| compound | functional | remark | result |
|---|---|---|---|
| P3121 BaZnO2(10-10) on P21/c CaTiSiO5(100) | ML-r²SCAN+rVV10 with HSE06 band edges | - | valence band offset E_v(BaZnO₂) − E_v(CaTiSiO₅) 1.21 eV |
| Mg₂Si(110) [Fm3̄m] on InP(110) [F4̄3m] | ML-r²SCAN+rVV10 with HSE06 band edges | - | valence band offset E_v(Mg₂Si) − E_v(InP) 0.89 eV |
| LiCl(100) [Fm3̄m] on MgTa₂O₆(100) [P4₂/mnm] | ML-r²SCAN+rVV10 with HSE06 band edges | - | valence band offset E_v(LiCl) − E_v(MgTa₂O₆) 0.35 eV |
| Fm-3m Li2S(110) on Fm-3m CsF(100), fit 2 | ML-r²SCAN+rVV10 with HSE06 band edges | - | valence band offset E_v(Li₂S) − E_v(CsF) 3.21 eV |
| BaF₂(111) [Fm3̄m] on Rb₂Te(111) [Fm3̄m] | ML-r²SCAN+rVV10 with HSE06 band edges | - | valence band offset E_v(BaF₂) − E_v(Rb₂Te) -4.88 eV |
| TlAsS₂(001) [P2₁/c] on NbFeSb(100) [F4̄3m] | ML-r²SCAN+rVV10 with HSE06 band edges | - | valence band offset E_v(TlAsS₂) − E_v(NbFeSb) -0.36 eV |
| CaCl₂(010) [Pnnm] on InGaAs₂(112) [P4̄m2] [zincblende (110)], fit 2 | ML-r²SCAN+rVV10 with HSE06 band edges | - | valence band offset E_v(CaCl₂) − E_v(InGaAs₂) -3.45 eV |
| Ba₂ZnAs₂(010) [Ibam] on NdNbO₄(010) [C2/c] | ML-r²SCAN+rVV10 with HSE06 band edges | 4f levels left out | valence band offset E_v(Ba₂ZnAs₂) − E_v(NdNbO₄) 4.24 eV |
| R-3m BaSiF6(10-10) on R-3c AlF3(10-14) | ML-r²SCAN+rVV10 with HSE06 band edges | - | valence band offset E_v(BaSiF₆) − E_v(AlF₃) 1.29 eV |
| C2/m SrBi2O4(100) on R-3m Bi2GeTe4(0001), fit 2 | ML-r²SCAN+rVV10 with HSE06 band edges | - | valence band offset E_v(SrBi₂O₄) − E_v(Bi₂GeTe₄) -0.55 eV |
| C(110) [Fd3̄m] on PrOBr(001) [P4/nmm] | ML-r²SCAN+rVV10 with HSE06 band edges | 4f levels left out | valence band offset E_v(C) − E_v(PrOBr) 0.80 eV |
| PbO(100) [Pbcm] on SiC(100) [F4̄3m] | ML-r²SCAN+rVV10 with HSE06 band edges | - | valence band offset E_v(PbO) − E_v(SiC) -0.39 eV |
| Pm-3m CsCl(110) on R-3m NaErS2(0001) | ML-r²SCAN+rVV10 with HSE06 band edges | 4f levels left out | valence band offset E_v(CsCl) − E_v(NaErS₂) -1.89 eV |
| Cu₂O(110) [Pn3̄m] on MgPdF₆(011̄2) [R3̄] | ML-r²SCAN+rVV10 with HSE06 band edges | - | valence band offset E_v(Cu₂O) − E_v(MgPdF₆) 2.65 eV |
| Fd-3m MgAl2O4(110) on Pbam Bi2Al4O9(010) | ML-r²SCAN+rVV10 with HSE06 band edges | - | valence band offset E_v(MgAl₂O₄) − E_v(Bi₂Al₄O₉) -0.67 eV |
| Cs₂O(101̄4) [R3̄m] on Cu₂WS₄(001) [I4̄2m] | ML-r²SCAN+rVV10 with HSE06 band edges | - | valence band offset E_v(Cs₂O) − E_v(Cu₂WS₄) 1.44 eV |